Machine-learning estimates, not calculations

| Crystal | Symmetry | System | Method | Result |
|---|---|---|---|---|
| YOF | R-3m | mobile interstitial Mn, q = 0, rhombohedral | ML-predicted r2SCAN | activation energy for migration 1.8 eV |
| TiSi2 | - | I on the Ti site paired with a Ti vacancy, C54 | surrogate r2SCAN | long-range migration barrier 4.07 eV |